Estimates, from a fitted model

For each compound: ML-estimated modulus of compression [GPa]; ML-estimated total thermal conductivity [W m⁻¹ K⁻¹]; ML-estimated formation enthalpy [eV/at.]
PdC: 170 26.4 0.23
Pr6In2Si12C3N20: 147 4.61 -1.26
DyGe2Ru2: 134 21.4 -0.68
Tm2Ir2PdSe9: 72 2.04 -0.91
SrYb2Al2O7: 171 4.01 -3.57
NdGd6CrSn6O24: 189 2.24 -2.90
ErFe4Ni12: 179 33.4 -0.17
SiGeCO6: 38.2 4.88 -2.16